amorphous Hf60La27Al13 oxide by ML-r2SCAN meta-GGA (remark: a learned potential made the glass) => low-frequency dielectric constant 20
P–Hf–O glass (16.5 at.% P, 14.1 at.% Hf and 69.4 at.% O) by ML-r2SCAN+rVV10 (remark: a learned potential made the glass) => Young modulus 73 GPa
orthorhombic ordered CdTe0.8Se0.2 (Imm2, No. 44), (110) face by ML-r2SCAN+rVV10 => surface energy 0.4 J/m^2
cubic NbN(100) on a Sr2GeS4(010) [Ama2] substrate by ML-r2SCAN+rVV10 with HSE06 band edges (remark: this method failed a lab check) => ΦBn 0.9 eV